the (311) HfTaZn<sub>4</sub> surface (F-43m) was studied in ML-r²SCAN, where its surface energy equals 2.0 J m⁻².

a-Al₀.₅₃Si₀.₄₂Ti₀.₀₅Ox was studied in ML-r²SCAN (remark: a learned potential made the glass), where its per-atom formation energy equals -3.0 eV atom⁻¹.